| compound | space group | case | functional | remark | result |
|---|---|---|---|---|---|
| La3Nb8O24 | C2/m, No. 12 | (20-1) face | ML-r²SCAN+rVV10 | - | vacuum work function 3.81 eV |
| CaMn8Ni3N8 | P1, No. 1 | - | ML-r2SCAN | - | estimated energy band gap 0.00 eV |
| Ag2SrBr4 | C2/m | (201) surface | ML-r²SCAN+rVV10 | - | surface energy γ 0.23 J/m² |
| La2RuIrB2Cr2 | P-4m2 | - | ML-r2SCAN | - | shear modulus μ 44.6 GPa |
| Ba2SrB6O12 | R-3c | (10-110) surface, from the bulk band edges | ML-HSE06 | - | ionization potential 7.38 eV |
| ScFeH6 | P-31c, No. 163 | - | ML-r²SCAN+D3 | - | shear modulus μ 48.9 GPa |
| Zn3PtSi4 | P21/m, No. 11 | - | ML-r2SCAN | - | electrical resistivity at 300 K 30.6 uOhm cm |
| Mg3HgO4 | Cmmm | Al on Mg's site | ML-DD-RSH-CAM | further charges may be stable | (+1/0) charge transition level above the VBM 3.27 eV |